Surrogate-model predictions

We ran surrogate HSE06 on B on Hf's site next to Mg on Hf's site in monoclinic HfO2 (P21/c) and found that its E_b (B_Hf[1-] + Mg_Hf[0] -> (B_Hf–Mg_Hf)[1-], positive means attraction) is 1.28 eV. We ran surrogate HSE06 on Zn on Si's site next to Zn on Si's site in α-quartz SiO2 (P3221) (remark: shallow levels aren't counted) and found that its double acceptor level (1-/2-) above E_v is 3.03 eV.